non-crystalline Sb17As18Se65 | ML-r²SCAN+D3 (remark: a learned potential made the glass) | estimated gap without tail states 1.40 eV
non-crystalline 23.5Al2O3-33.3SrO-22.2SiO2-21TiO2 (mol%) | ML-r2SCAN (remark: a learned potential made the glass) | estimated gap with tail states 3.61 eV
amorphous Sb15Ge26Se44Te15 | ML-HSE06 (remark: a learned potential made the glass) | estimated gap without tail states 1.73 eV
non-crystalline Ge14Ga10Te36S40 | ML-r²SCAN+D3 (remark: a learned potential made the glass) | estimated gap without tail states 1.24 eV
amorphous Ge25Sb8Se67 | ML-HSE06 (remark: a learned potential made the glass) | estimated gap without tail states 2.27 eV
non-crystalline 33.3Al2O3-57.3SiO2-9.3TiO2 (mol%) | ML-r2SCAN (remark: a learned potential made the glass) | estimated gap with tail states 3.22 eV
non-crystalline Si0.87Ta0.13O1.553N0.341 | ML-r2SCAN (remark: a learned potential made the glass) | estimated gap with tail states 2.72 eV
non-crystalline Y0.48Si0.43Ti0.09O1.051N0.472 | ML-HSE06 (remark: a learned potential made the glass) | estimated gap with tail states 3.63 eV
amorphous Te17Si16S67 | ML-HSE06 (remark: a learned potential made the glass) | estimated gap without tail states 2.40 eV
non-crystalline 31.6Al2O3-39.5SiO2-28.9TiO2 (mol%) | ML-HSE06 (remark: a learned potential made the glass) | estimated gap with tail states 4.44 eV
non-crystalline Al0.46La0.39Ta0.15O1.023N0.418 | ML-HSE06 (remark: a learned potential made the glass) | estimated gap with tail states 3.90 eV
non-crystalline Ga0.95Al0.05O1.036N0.309 | ML-HSE06 (remark: a learned potential made the glass) | estimated gap with tail states 3.31 eV
non-crystalline As49Ge3Se36S12 | ML-HSE06 (remark: a learned potential made the glass) | estimated gap without tail states 2.15 eV
non-crystalline Si0.6Mg0.4O1.224N0.251 | ML-HSE06 (remark: a learned potential made the glass) | estimated gap with tail states 4.52 eV
amorphous Se40Te60 | ML-HSE06 (remark: a learned potential made the glass) | estimated gap without tail states 1.27 eV
non-crystalline Si0.49La0.45Ti0.06O1.358N0.278 | ML-HSE06 (remark: a learned potential made the glass) | estimated gap with tail states 4.14 eV
non-crystalline Si0.52Sc0.3La0.18O1.132N0.419 | ML-r2SCAN (remark: a learned potential made the glass) | estimated gap with tail states 3.27 eV
non-crystalline 77.2SiO2-16.9SrO-5.8Ta2O5 (mol%) | ML-HSE06 (remark: a learned potential made the glass) | estimated gap with tail states 5.23 eV
amorphous As71Ta29 oxide | ML-r2SCAN (remark: a learned potential made the glass) | estimated gap with tail states 3.41 eV
non-crystalline 48.1MgO-32.8SiO2-9.3Al2O3-9.8TiO2 (mol%) | ML-r2SCAN (remark: a learned potential made the glass) | estimated gap with tail states 3.47 eV
amorphous Sb89Mg11 oxide | ML-r2SCAN (remark: a learned potential made the glass) | estimated gap with tail states 2.39 eV
non-crystalline 30.4La2O3-51.9SiO2-17.8Y2O3 (mol%) | ML-r2SCAN (remark: a learned potential made the glass) | estimated gap with tail states 4.43 eV
non-crystalline 63.5MgO-30.7SiO2-3.7Ta2O5-2.1Al2O3 (mol%) | ML-HSE06 (remark: a learned potential made the glass) | estimated gap with tail states 5.23 eV
amorphous Ga29As7Ge14Se50 | ML-HSE06 (remark: a learned potential made the glass) | estimated gap without tail states 2.25 eV
non-crystalline Si0.44Al0.44Sr0.12O1.446N0.143 | ML-HSE06 (remark: a learned potential made the glass) | estimated gap with tail states 4.74 eV
non-crystalline Si0.56Sr0.3La0.14O0.884N0.497 | ML-HSE06 (remark: a learned potential made the glass) | estimated gap with tail states 4.03 eV
non-crystalline 30.7La2O3-54.9TiO2-14.4SiO2 (mol%) | ML-r2SCAN (remark: a learned potential made the glass) | estimated gap with tail states 3.53 eV
non-crystalline As34Al15S51 | ML-HSE06 (remark: a learned potential made the glass) | estimated gap without tail states 2.44 eV
non-crystalline As16Te77Se7 | ML-HSE06 (remark: a learned potential made the glass) | estimated gap without tail states 1.22 eV
non-crystalline Al0.57Mg0.43O0.812N0.316 | ML-HSE06 (remark: a learned potential made the glass) | estimated gap with tail states 3.53 eV
non-crystalline Si18S48Se34 | ML-HSE06 (remark: a learned potential made the glass) | estimated gap without tail states 2.95 eV
non-crystalline 95.8GeO2-4.2Al2O3 (mol%) | ML-HSE06 (remark: a learned potential made the glass) | estimated gap with tail states 4.81 eV